crystal  symmetry  method  bulk modulus [GPa]
Sc$_{5}$Sn$_{3}$As  Pmc2$_{1}$  ML-r²SCAN  76
V$_{3}$IrC  Cmcm  ML-r²SCAN+rVV10  268